Q: What does an ML model of a dielectric-dependent hybrid+SOC give for a β-(In0.125Ga0.875)2O3/β-(Al0.375Ga0.625)2O3 heterostructure, coherently strained to (−201)-oriented β-Al1.25In0.5Ga0.25O3 (remark: this method failed a lab check)?
A: The conduction-band offset (second layer minus the first layer) is 0.57 eV.